Predictions of a model fitted to DFT for possibly hypothetical materials:

Q: What does ML-DFT-r2SCAN give for As7B6BeMgSn2 [C2/m]?
A: The mean electron mass is 0.39 electron masses.

Q: What does ML-DFT-r2SCAN give for a neutral silver-site vacancy in Ag9Se16Si2Ta3 [P4/mbm] (silver-rich environment)?
A: The defect formation energy is 0.51 eV.

Task: estimate the ML-DFT-r2SCAN result for Ga3Ca on amorphous SiO2 (remark: a learned potential made the glass; this method failed a lab check).
Answer: effective work function 3.17 eV

Task: estimate the ML-r2SCAN+rVV10 result for the OsB2 (210) (ruthenium diboride type)/Ir (111) interface (remark: this method failed a lab check).
Answer: work of separation 3.91 J/m²

Q: What does ML-r2SCAN with HSE06 band edges give for the AlGaN2 (000-1)–NbRh3 interface (remark: this method failed a lab check)?
A: The electron barrier is 1.84 eV.

Task: estimate the ML-r2SCAN+rVV10 with HSE06 band edges result for B6P (0001) on RbHoSe2 (10-14) (remark: 4f levels left out).
Answer: valence offset (film less substrate) -0.04 eV

Task: estimate the ML-DFT-r2SCAN result for Cs2NaAs3O9 [P63/m].
Answer: electronic permittivity 2.60

Task: estimate the ML-DFT-r2SCAN result for the (1-10) surface of BiTaO4 [P-1].
Answer: ionization potential 6.54 eV